Machine-learning estimates for materials that may not exist (not calculations):

ML-r²SCAN predicts that a neutral O vacancy (V_O) in Ti4HgCa3O12 (space group P-1) (O-rich) has a defect formation energy of 2.73 eV.
ML-r²SCAN+rVV10 predicts that a neutral I vacancy (V_I) in AuCsI2F (space group I4/mmm) (I-rich) has a defect formation energy of 1.16 eV.
ML-r²SCAN gives a neutral Cr vacancy (V_Cr) in Cr2CaC2 (space group P-3m1) (Cr-rich) a defect formation energy of 2.74 eV.
ML-r²SCAN+rVV10 predicts that a neutral Ba vacancy (V_Ba) in BaNaBS3 (space group C2/m) (Ba-rich) has a defect formation energy of 7.39 eV.
ML-r²SCAN+U gives a neutral O vacancy (V_O) in CaMo3O13P3 (space group P21/m) (O-rich) a defect formation energy of 4.57 eV.
ML-r²SCAN gives a neutral Co vacancy (V_Co) in CoSi2 (space group Cmce) (Co-rich) a defect formation energy of 2.24 eV.
ML-r²SCAN predicts that a neutral Zn vacancy (V_Zn) in BaZn3C4O12 (space group R32) (Zn-rich) has a defect formation energy of 6.14 eV.
ML-r²SCAN predicts that a neutral Ni vacancy (V_Ni) in SnAu2Ni3 (space group P4/mmm) (Ni-rich) has a defect formation energy of 0.24 eV.
ML-r²SCAN gives a neutral Si vacancy (V_Si) in NSi2 (space group Fddd) (Si-rich) a defect formation energy of 1.41 eV.
ML-r²SCAN predicts that a neutral Se vacancy in NaSb7PdSe8 (space group Pnnm) (Se-rich) has a defect formation energy of 1.50 eV.
ML-r²SCAN+U predicts that a neutral O vacancy (V_O) in Ti2MnO6 (space group P42/mnm) (O-rich) has a defect formation energy of 2.42 eV.
ML-r²SCAN gives a neutral Te vacancy in Ba4Te3S (space group P2/c) (Te-rich) a defect formation energy of 4.48 eV.
ML-r²SCAN gives a neutral Mn vacancy in TaMnGe (space group Pnma) (Mn-rich) a defect formation energy of 1.37 eV.
ML-r²SCAN predicts that a neutral Al vacancy (V_Al) in AlSc3P4 (space group P-43m) (Al-rich) has a defect formation energy of 4.59 eV.
ML-r²SCAN gives a neutral Ga vacancy (V_Ga) in GaZnYCa (space group F-43m) (Ga-rich) a defect formation energy of 1.87 eV.
ML-r²SCAN predicts that a neutral O vacancy (Vac_O) in VScO4 (space group I41/a) (O-rich) has a defect formation energy of 4.17 eV.
ML-r²SCAN+rVV10 predicts that a neutral Mg vacancy in MgZn3S4 (space group R-3m) (Mg-rich) has a defect formation energy of 5.17 eV.
ML-r²SCAN gives a neutral Rh vacancy in Mg3Rh2Zn4 (space group C2/m) (Rh-rich) a defect formation energy of 1.64 eV.
ML-r²SCAN gives a neutral Zn vacancy (V_Zn) in ZnCu2Ba6 (space group Immm) (Zn-rich) a defect formation energy of 0.23 eV.
ML-r²SCAN predicts that a neutral Al vacancy (V_Al) in AlPd5Sc6 (space group R3m) (Al-rich) has a defect formation energy of 1.81 eV.
ML-r²SCAN gives a neutral N vacancy (V_N) in Ta3HfN6 (space group P21/m) (N-rich) a defect formation energy of 1.97 eV.
ML-r²SCAN predicts that a neutral O vacancy (V_O) in AlAg2IO6 (space group Fm-3m) (O-rich) has a defect formation energy of 1.43 eV.
ML-r²SCAN predicts that a neutral Au vacancy (V_Au) in Au2ZrAsP (space group P3m1) (Au-rich) has a defect formation energy of 0.09 eV.
ML-r²SCAN gives a neutral Ni vacancy (V_Ni) in Ga4NiTi5 (space group P4/mmm) (Ni-rich) a defect formation energy of 1.60 eV.